Machine-learning estimates, not calculations

When a N-for-S substitution neighboring a Sn-for-Mo substitution in 2H-MoS2 in #194 is calculated with surrogate HSE06, the binding energy (positive if they attract) (Fermi level at the conduction band's bottom) is -0.75 eV. When a Ge-for-C substitution neighboring a Ru-for-Si substitution in 4H-SiC in #186 is calculated with estimated HSE06, the binding energy (positive if they attract) (Fermi level at the valence band's top) is 0.48 eV. We ran ML-estimated HSE06 on a Ga-for-Al substitution neighboring an interstitial C atom in α-Al2O3 and found that its binding energy (positive if they attract) (Fermi level at mid-gap) is 0.22 eV. We ran ML-predicted HSE06 on a Ge-for-Si substitution neighboring a P-for-Si substitution in β-Si3N4 and found that its binding energy (positive if they attract) (Ge_Si(0) + P_Si(+1) → Ge_Si–P_Si(+1)) is 0.05 eV.